Surrogate-model predictions

We ran ML-r2SCAN+rVV10 on Pd2B(101) grown on ε-GaSe(0001) (remark: this method failed a lab check: work of separation) and found that its interface separation energy is 0.6 J m-2.
We ran ML-r2SCAN+rVV10 on Zn2SnO4(010) [spinel (110)] grown on Ba2BiSbO6(11-20) and found that its interface separation energy is 1.61 J m-2.
When TiSi2(111) [Fddd] grown on Bi2Te2S(0001) is calculated with ML-r2SCAN+rVV10 (remark: this method failed a lab check: work of separation), the interface separation energy is 0.42 J m-2.
We ran ML-r2SCAN+rVV10 on PtAl(100) grown on Ru7B3(10-10) and found that its interface separation energy is 3.43 J m-2.